Calculated results with some random noise added

We ran approximate HSE06 on migration of interstitial B in HfO2 (space group P21/c) (monoclinic, charge +3) and found that its long-range migration barrier (along [0 0 1]) is 0.79 eV.
When substitutional Ge on the Si site and one Zn atom in place of a host Si atom on neighbouring sites in c-Si is calculated with approximate HSE06, the binding energy (positive if they attract) (Ge_Si(0) + Zn_Si(-1) → Ge_Si–Zn_Si(-1)) is 0.2 eV.
When Be on Ga's site next to Be on Ga's site in β-Ga2O3 is calculated with approximate HSE06, the binding energy (positive if they attract) (Be_Ga(-1) + Be_Ga(-1) → Be_Ga–Be_Ga(-2)) is 0.05 eV.
When the +4 state of Zr in interstitial configuration in 3C-SiC is calculated with approximate HSE06 (remark: In r2SCAN a form with the displaced host atom further from the guest, or the host further rearranged, lies up to 0.5 eV below the lowest compact form), the kinetic barrier to long-range diffusion (in all three dimensions) is 2.58 eV.
We ran approximate HSE06 on lithium at an aluminum site in α-Al2O3 (remark: the host may rearrange around Li_Al(+1)) and found that its transition level above valence band (+1/0) is 0.58 eV.
We ran approximate HSE06 on interstitial Na beside a Ga_Si substitution in α-quartz SiO2 and found that its binding energy (positive if they attract) (Ga_Si(0) + Na_i(+1) → Ga_Si–Na_i(+1)) is 0.59 eV.
When a nearest-neighbor pair of a vacancy on the N site and Ti in place of one Si atom in beta-Si3N4 (space group P63/m) is calculated with approximate HSE06, the charge transition level (-2/-3) below the conduction band minimum is 0 eV.
We ran approximate HSE06 on one La atom in place of a host Hf atom next to Ti substituting for Hf in HfZrO4 (space group Pc) (an ordered alloy) and found that its transition level above valence band (0/-1) is 0.91 eV.